Estimated by a model fitted to DFT

According to estimated r2SCAN meta-GGA, the Se–vacancy pair moving on the O sublattice in monoclinic O$_{2}$Zr in P2$_{1}$/c, monoclinic (q = 0) has a migration barrier of 2.79 eV.
According to estimated r2SCAN meta-GGA, the Cr–vacancy pair moving on the Si sublattice in 4H-CSi in P6$_{3}$mc, hexagonal (q = -1) has a migration barrier of 3.93 eV.